These calculated values have been blurred a little, so none is exact.

Question: For the Al₀.₂₅Ga₀.₇₅N/GaN(0001) heterostructure with an interfacial N atom replaced by Te (2.85×10¹⁴ per cm²), what is the segregation energy from bulk GaN in approximate r2SCAN? Answer: -0.04 eV.
Evaluating the ΔE_seg (bulk Ge → interface) for the GaAs/Ge(001) interface containing F interstitials (0.78×10¹⁴ per cm²) with approximate r2SCAN gives -0.56 eV.
Our approximate HSE06 estimate of the segregation energy from bulk In₀.₅Ga₀.₅P for germanium substituted for gallium or indium at the interface between In₀.₅Ga₀.₅P and the GaAs(001) substrate (1.56×10¹⁴ per cm²) is -0.12 eV.
For Tl in place of Ge or Si at the interface of Ge on Si(001) (0.84×10¹⁴ per cm²), the ΔE_seg (bulk Ge → interface) at the approximate r2SCAN level of theory is about 0.0 eV.
Our approximate r2SCAN estimate of the segregation energy from bulk AlN for the AlN/GaN(0001) heterostructure with an interfacial N atom replaced by O (0.71×10¹⁴ per cm²) is about 0.04 eV.
The segregation energy from bulk Si₀.₅Ge₀.₅ for the Si₀.₅Ge₀.₅/Si(001) heterostructure with an interfacial Ge or Si atom replaced by Tl (1.69×10¹⁴ per cm²) (remark: the alloy is an ordered stand-in), according to approximate r2SCAN, is 0.01 eV.
Approximate HSE06 puts the ΔE_seg (bulk Ge → interface) for In in place of Ge at the interface of GaAs on Ge(001) (1.55×10¹⁴ per cm²) at -0.70 eV.
The predicted segregation energy from bulk GaAs for the In₀.₂₅Ga₀.₇₅As/GaAs(001) heterostructure with an interfacial As atom replaced by C (1.56×10¹⁴ per cm²), using approximate HSE06, is about -0.01 eV.
Note on interstitial Li at the Ge/Si(001) interface (1.69×10¹⁴ per cm²): ΔE_seg (bulk Ge → interface) with approximate r2SCAN is -0.18 eV.
The segregation energy from bulk InP obtained with approximate HSE06 for Sn in place of Al or In at the interface of In0.5Al0.5As on InP(001) (1.43×10¹⁴ per cm²) is about -0.1 eV.
Turning to the Al₀.₂₅Ga₀.₇₅As/GaAs(001) heterostructure with an interfacial As atom replaced by P (1.56×10¹⁴ per cm²), the approximate HSE06 segregation energy from bulk Al₀.₂₅Ga₀.₇₅As amounts to 0.02 eV.
Applied to the In₀.₂₅Ga₀.₇₅As/GaAs(001) heterostructure with an interfacial As atom replaced by N (1.56×10¹⁴ per cm²), approximate HSE06 gives the segregation energy from bulk GaAs as about -0.17 eV.
For reference, the approximate HSE06 segregation energy from bulk GaAs for the Al₀.₂₅Ga₀.₇₅As/GaAs(001) heterostructure with an interfacial As atom replaced by Sb (1.56×10¹⁴ per cm²) is about 0.03 eV.
